Estimates, from a fitted model

# ML-estimated energy gap [electron-volts]; ML-estimated Young's modulus [GPa]; ML-estimated highest phonon frequency [cm⁻¹]
GaBi0.95Sb0.05TeO6: 3.51 164 728
K3Ge3Bi3Sb4Se18: 1.13 32.2 264
AgInGeS4: 2.58 44.3 398
ZnGaAgS3: 2.70 71 390
LiGa(GeS3)2: 3.33 47.3 472
tetragonal SrLi2GeSe4 (I-42m): 2.55 45.1 376
Al0.7In0.3As: 2.02 94 365
Ba0.8Ca0.2HgSe2: 1.58 46.4 224